Formula & Space group & Theory & Bulk modulus K [GPa] \\
\hline
Sr$_3$O$_6$S & P$\bar{1}$ & ML-r2SCAN meta-GGA & 61 \\
C$_5$H$_6$N$_3$LiO$_7$ & P2$_1$/m & ML-r2SCAN+rVV10 & 24.4 \\
intermetallic ZrRhPd$_2$Al$_4$ & R$\bar{3}$m & ML-r2SCAN meta-GGA & 150 \\
Ni$_2$Pd$_6$B (nickel palladium boride) & Pmmm & ML-r2SCAN meta-GGA & 179 \\
intermetallic Cs$_5$Au$_5$HgBi$_4$ & P$\bar{1}$ & ML-r2SCAN meta-GGA & 13.4 \\
Co5Ge3 & Cmmm & ML-r2SCAN meta-GGA & 180 \\
intermetallic Sr$_3$Mn$_4$Sn$_{13}$ & Pm$\bar{3}$n & ML-r2SCAN meta-GGA & 47.5 \\
K$_8$Sb$_2$S & R$\bar{3}$ & ML-r2SCAN meta-GGA & 13.8 \\
Mn4SiC2 & Cmcm & ML-DFT (PBEsol) & 244 \\
VMnSe$_2$O$_8$ & P3$_2$21 & ML-r2SCAN+U & 34.6 \\
Zn$_7$IrO$_{16}$ & P1 & ML-r2SCAN meta-GGA & 144 \\
Sc4BZn3 & P21/m & ML-r2SCAN meta-GGA & 81 \\
intermetallic FeSc$_4$Al$_6$ & I$\bar{4}$m2 & ML-r2SCAN meta-GGA & 85 \\
CaCdSiSe4 & Pmn21 & ML-r2SCAN+rVV10 & 35.9 \\
SiPtGe & P$\bar{6}$2m & ML-r2SCAN meta-GGA & 146 \\
Be$_3$KSbO$_6$ & P2 & ML-DFT (PBEsol) & 108 \\